| compound | space group | case | functional | remark | result |
|---|---|---|---|---|---|
| Ca3Ta on amorphous ZrO2 | - | - | ML-DFT (r2SCAN) | a learned potential made the glass; this method failed a lab check | effective work function 3.54 eV |
| crystalline RuHfN2 on amorphous Al2O3 with 2 O/nm² between them | - | - | ML-DFT (r2SCAN) | a learned potential made the glass; this method failed a lab check | effective work function 4.38 eV |
| Ba₅Sb₃F | I4/mcm | diffusion of interstitial fluorine, ion charge: -1, path: the easiest | ML-r2SCAN+rVV10 on a learned potential's paths | - | migration barrier 0.66 eV |
| MgZrO₃ | C2/c | neutral magnesium vacancy defect, Mg-rich growth conditions | ML-DFT (r2SCAN) | - | formation energy 9.57 eV |
| ScRhNiCdSb₂ | Cc | (110) facet | ML-RPBE | - | adsorption energy of H by RPBE -0.35 eV |
| calcium disilicide contact on c-BN(001) | - | - | ML-DFT (r2SCAN) | - | interface energy 3.00 J/m² |
| Ca₃(SeO₄)(MoO₃)₂ | P2₁ | - | ML-hybrid DFT (HSE06) | - | estimated band gap 3.97 eV |
| Sc₂O₃ | C2/m | manganese at the scandium position | ML-r2SCAN with HSE06 band edges | further charges may be stable | transition level above valence band (0/-1) 3.19 eV |
| NaAlO₂ | R3̄m | - | ML-DFT (r2SCAN) | - | hole mass 2.31 m_e |
| HfSc₃Nb₈Pd₈ | P4mm | - | ML-r2SCAN+rVV10 | - | estimated band gap 0.00 eV |
| TlEuW₂O₈ | C2/c | evaluated at temperature T = 300 K | ML-DFT (r2SCAN) | - | isotopically pure lattice thermal conductivity 1.68 W/(m K) |
| Ti₄N₃S | P6₃/mmc | (101̄0) facet | ML-DFT (r2SCAN) | - | surface energy 1.68 J/m2 |